Predictions of a model fitted to DFT for possibly hypothetical materials (not simulated directly):

According to ML-r2SCAN+rVV10, 2L-VBr2 (remark: this method failed a lab check) has an interfacial work of separation of 0.205 J m-2.

At the ML-r2SCAN with HSE06 band edges level, the HfGe/AlGaAs2(001) metal-semiconductor junction (remark: this method failed a lab check) shows an E_c − E_F at the interface of 0.84 eV.

According to ML-r2SCAN+rVV10, Sb2O3Cl3 in R32 has a predicted band gap of 0.00 eV.

According to ML-DFT (r2SCAN), the (100) AgGa(SeO3)2 surface in Pnma (from the bulk band edges) has an ionization potential (IP) of 7.00 eV.